Estimates, from a fitted model

Table. ML-estimated band-gap energy [electron-volts].
LaCoO2 | 1.2
Sr3Mn2Cu6Sn3O14 | 1.8
La0.26Bi1.74S3 | 0.9
KEu0.25Ca0.75Br3 (potassium europium calcium bromide) | 3.8
Gd0.5Ho0.5AgS2 (gadolinium holmium silver sulfide) (I4_1/amd, #141) | 2.2
AsFO2 | 4.8
Sr3GaS4Br | 3.6
Sn2SbS1.8Se0.2Cl3 | 1.9
RbGdTe2 (rubidium gadolinium telluride) | 2.3
ordered MgTe0.5Se0.5 | 3.5
LiGdSeO | 3.6
V0.2FeAs0.8O4 | 2.4
CsAg2Br3 (cesium silver bromide) | 3.6
Dy0.55O4Tb0.45Ti | 3.5
Hg1.2Cd1.8P2 | 0.62
Ba2MnSi0.06Ge1.94O7 | 3.7
Na2Te4MnGe | 1.1
Ga0.61In0.39As0.134Sb0.866 | 0.42
Pr3GeAsO9 | 4.5
Tl2Ge(AuO2)2 | 2.3
SrBeSF | 3.5
Ba0.25Mg0.75Li2SnSe4 | 2.0
MnVRuO5 (manganese vanadium ruthenium oxide) | 1.1
O8PdZn6 | 2.2